Neural-network predictions for possibly hypothetical materials (not simulated directly).

amorphous B₆₉H₁₅P₁₀C₆ (mass density 2.198 g cm⁻³) by ML-r2SCAN+rVV10 (remark: a learned potential made the glass) → formation energy 0.16 eV/atom
Zr₂TiO₆ (zirconium titanium oxide) in #29 by ML-r2SCANh → static dielectric constant κ 30.5
K₂HfF₆ (potassium hafnium fluoride) in #15 by ML-r2SCAN0 → static dielectric constant κ 7.4
monolayer GaS on Pb(111) by ML-r2SCAN+rVV10 → ideal work of separation (unrelaxed) 0.30 J m-2
Gd₂₄YRh₇O₄₈ (gadolinium yttrium rhodium oxide) in #8 by ML-r2SCAN meta-GGA → G 54 GPa
Ti₃C₂Cl₂/hafnium diselenide monolayer by ML-r2SCAN+rVV10 with HSE06 band edges (remark: this method failed a lab check) → n-type Schottky barrier height 0.23 eV
HfTi₂Rh₄As₄ (hafnium titanium rhodium arsenide) in #6 by ML-r2SCAN meta-GGA → estimated energy band gap 0.00 eV
AgRu₂V₃O₁₂ (silver ruthenium vanadium oxide) in #2, point defect Vac(O)⁰, O-rich limit by ML-r2SCAN+U → formation enthalpy 2.78 eV
PtSn on Si(001), with segregated Al by ML-r2SCAN with HSE06 band edges (remark: this method failed a lab check) → n-type Schottky barrier height 0.67 eV
amorphous Si₀.₇₈Sc₀.₁₈La₀.₀₄O₁.₄₄₆N₀.₂₉₆ by an ML model of a learned potential → specific mass 2.79 g cm⁻³
Ag₃IrI₄F₄ in #164, (01-13) slab by ML-r2SCAN meta-GGA → surface energy γ 0.10 J m-2
Ba3BeTa2O9 in P-3m1 by ML-r2SCAN meta-GGA (remark: without LO-TO splitting) → highest optical phonon frequency at Γ 837 cm⁻¹
Cs₃Ge₂Br₆F₂₇ in #12 by ML-r2SCAN meta-GGA → enthalpy of formation -1.80 eV/atom
Na₆ZnSe₄ (sodium zinc selenide) in #186 by ML-r2SCAN meta-GGA → static dielectric constant κ 8.3
Cs₂LiVTeS₃ in #9, point defect Vac(Li)⁰, Li-rich limit by ML-r2SCAN meta-GGA → formation enthalpy 3.21 eV
GaPa₃O₉ (gallium protactinium oxide) in #51 by ML-HSE06 hybrid DFT → estimated energy band gap 4.15 eV